# Machine-learning estimates for possibly hypothetical materials (not simulated directly)

Q: What does ML-r2SCAN meta-GGA give for orthorhombic Re3La2B7 (Pcca, no. 54)?
A: The unscreened free-carrier plasma energy ħω_p is 1.6 eV.

Task: estimate the ML-r2SCAN meta-GGA result for trigonal Ir9Sn6TaBa2 (P3m1, no. 156).
Answer: unscreened free-carrier plasma energy ħω_p 3.1 eV

Task: estimate the ML-r2SCAN meta-GGA result for orthorhombic Ir6Ge (Pmc2_1, no. 26).
Answer: unscreened free-carrier plasma energy ħω_p 3.8 eV

Task: estimate the ML-r2SCAN meta-GGA result for hexagonal In3WAu2Mg3 (P-62m, no. 189).
Answer: unscreened free-carrier plasma energy ħω_p 4.1 eV

Q: What does ML-r2SCAN meta-GGA give for La2RhPt3As4 (P-4m2)?
A: The unscreened free-carrier plasma energy ħω_p is 3.4 eV.

Task: estimate the ML-r2SCAN+rVV10 result for rhombohedral As4P3 (R-3m, no. 166).
Answer: unscreened free-carrier plasma energy ħω_p 3.3 eV

Task: estimate the ML-r2SCAN meta-GGA result for orthorhombic PtPdSmMg (Imm2, no. 44).
Answer: unscreened free-carrier plasma energy ħω_p 4.4 eV

Q: What does ML-r2SCAN meta-GGA give for orthorhombic Al7Fe5Er (Imm2, no. 44)?
A: The unscreened free-carrier plasma energy ħω_p is 3.3 eV.

Q: What does ML-r2SCAN meta-GGA give for tetragonal RuHf2Si2 (P4/mbm, no. 127)?
A: The unscreened free-carrier plasma energy ħω_p is 2.4 eV.

Q: What does ML-r2SCAN+rVV10 give for BaNiSbAs (I4/mmm)?
A: The unscreened free-carrier plasma energy ħω_p is 4.4 eV.

Q: What does ML-r2SCAN meta-GGA give for tetragonal Ni2PrGe2 (I4/mmm, no. 139)?
A: The unscreened free-carrier plasma energy ħω_p is 4.9 eV.

Task: estimate the ML-r2SCAN meta-GGA result for tetragonal Ba2Ti8Ag6AsPd5 (I4mm, no. 107).
Answer: unscreened free-carrier plasma energy ħω_p 2.2 eV

Q: What does ML-r2SCAN meta-GGA give for orthorhombic Ga3Sc2MgLa6Si2 (Cmm2, no. 35)?
A: The unscreened free-carrier plasma energy ħω_p is 1.6 eV.

Q: What does ML-r2SCAN meta-GGA give for Y4KPS2 (P2/m)?
A: The unscreened free-carrier plasma energy ħω_p is 2.6 eV.

Task: estimate the ML-r2SCAN meta-GGA result for hexagonal Ca2MgN (P6_3/mmc, no. 194).
Answer: unscreened free-carrier plasma energy ħω_p 3.6 eV

Q: What does ML-r2SCAN meta-GGA give for cubic Co5Fe3 (Im-3m, no. 229)?
A: The unscreened free-carrier plasma energy ħω_p is 7.2 eV.

Task: estimate the ML-r2SCAN+rVV10 result for rhombohedral Bi2HfSr (R-3m, no. 166).
Answer: unscreened free-carrier plasma energy ħω_p 2.2 eV

Q: What does ML-r2SCAN meta-GGA give for orthorhombic Cu2PdMg6 (Immm, no. 71)?
A: The unscreened free-carrier plasma energy ħω_p is 5.2 eV.

Task: estimate the ML-r2SCAN meta-GGA result for tetragonal PbGa3Pt4Ba2 (P-4m2, no. 115).
Answer: unscreened free-carrier plasma energy ħω_p 4.1 eV

Task: estimate the ML-r2SCAN meta-GGA result for orthorhombic TaHf2ScC4 (Ibam, no. 72).
Answer: unscreened free-carrier plasma energy ħω_p 3.5 eV

Q: What does ML-r2SCAN meta-GGA give for orthorhombic Au3Mn3Pd2 (Immm, no. 71)?
A: The unscreened free-carrier plasma energy ħω_p is 4.5 eV.

Task: estimate the ML-r2SCAN meta-GGA result for monoclinic Sb3Te2 (C2/m, no. 12).
Answer: unscreened free-carrier plasma energy ħω_p 5.4 eV

Task: estimate the ML-r2SCAN meta-GGA result for orthorhombic Cu4Ta2As5 (Fmmm, no. 69).
Answer: unscreened free-carrier plasma energy ħω_p 3.2 eV

Q: What does ML-r2SCAN+rVV10 give for orthorhombic AuTeSe2 (Imma, no. 74)?
A: The unscreened free-carrier plasma energy ħω_p is 6.0 eV.